Machine-learning estimates, not calculations

| compound | functional | remark | work of separation W_sep [J m⁻²] |
|---|---|---|---|
| Pm-3m KZnF3(110) on I41/amd CaCrO4(101) | ML-r²SCAN+rVV10 | - | 0.69 |
| ThRh3 (100)/Mg (0001) stack | ML-r²SCAN+rVV10 | - | 4.02 |
| CsBr (110)/BaCeO3 (001) stack | ML-r²SCAN+rVV10 | - | 0.68 |
| interface between Cd (0001) and TaSi2 (10−11) | ML-r²SCAN+rVV10 | this method has passed no lab check, and failed one on pairs that react | 1.58 |
| NbAu2 (10-10)/β-W (111) stack | ML-r²SCAN+rVV10 | - | 5.98 |
| TaMoN (001)/BiOF (001) stack | ML-r²SCAN+rVV10 | this method failed a lab check: work of separation | 1.03 |
| Mg (10-11)/RuB2 (001) stack | ML-r²SCAN+rVV10 | - | 3.19 |
| P4/mmm FePt(101) on P-3m1 Li2CeN2(0001) | ML-r²SCAN+rVV10 | this method failed a lab check: work of separation | 1.12 |